Machine-learning estimates, not calculations

4H-SiC [P63mc, no. 186], chlorine dopant on a carbon site complexed with copper at an interstitial site by estimated DFT-HSE06 (remark: shallow levels aren't counted) → (0/-1) CTL above the VBM 3.07 eV
monoclinic HfO2, boron dopant on a hafnium site complexed with a zirconium dopant on a hafnium site by ML-estimated DFT-HSE06 → pairing energy (isolated defects minus complex) for B_{Hf}[+1] + Zr_{Hf}[0] -> (B_{Hf}–Zr_{Hf})[+1] 0.08 eV
theta-Al2O3, iron dopant on an aluminum site complexed with a scandium dopant on an aluminum site by ML-predicted DFT-HSE06 (remark: shallow levels aren't counted) → (-1/-2) CTL above the VBM 6.4 eV